## Cu2HgSbTe3S (space group Cm), (100)-oriented surface
ML-r2SCAN+rVV10 results
surface energy σ: 0.38 J m⁻²

## Y70N23H7 glass (2.387 g/cc)
ML-r2SCAN+rVV10 results
remark: a learned potential made the glass
energy of formation ΔE_f: -0.74 eV/atom

## CsAsS3 (space group P31m)
ML-r2SCAN+rVV10 results
κ_L (avg., isotopically pure, 300 K, r2SCAN-BTE): 0.65 W/mK

## Y3RhIr2Sn3 (space group P-62m)
ML-r2SCAN results
unscreened plasma frequency: 3.59 eV

## LiGdTe2 (space group P3m1)
ML-r2SCAN results
estimated energy gap: 1.72 eV

## SrAg2Se2 (space group P-3m1)
ML-r2SCAN results
remark: without LO-TO splitting
ω_max(Γ): 161 1/cm

## Fr5AuO2Te (space group P4/mmm)
ML-HSE06 results
estimated energy gap: 1.72 eV

## amorphous Sc0.7Ta0.3O1.54N0.17–gallium nitride interface
ML-r2SCAN with hybrid band edges results
remark: a learned potential made the glass; this method failed a lab check
ΔE_c (Sc0.7Ta0.3O1.54N0.17 minus GaN): 1.41 eV